Task: estimate the ML-r2SCAN+rVV10 result for Sc6Ti2N5 in P63/mmc, no. 194.
Answer: total density of states (TDOS) at EF 0.368 per eV per atom

Q: What does ML-DFT-r2SCAN give for CoPt2Te4 in C2/m?
A: The highest phonon frequency ω_max is 189 cm⁻¹.

Task: estimate the ML-DFT-r2SCAN result for NaCsO in I4/mmm (at 300 K).
Answer: median lifetime of the phonons responsible for heat conduction 4.3 ps

Q: What does ML-DFT-r2SCAN give for LuSr2 in P63/mmc, no. 194?
A: The spectral reflectance R(λ) at 650 nm is 59.4 %.

Task: estimate the ML-DFT-HSE06 result for CdMgO2 in Pna21, no. 33.
Answer: optical reflectivity at photon energies below Eg 0.093

Q: What does ML-DFT-r2SCAN give for Cr3PdB3 in Cmcm?
A: The total magnetic moment per atom is 0.000 μB/atom.

Task: estimate the ML-r2SCAN+U result for Sr2ScCuO6 in P21/c, no. 14 (at 300 K).
Answer: phonon frequency below which 90% of the heat is carried 318 cm⁻¹

Q: What does ML-DFT-r2SCAN give for ScIr4Zn8 in Pmma, no. 51?
A: The lowest Drude plasma frequency is 3.21 eV.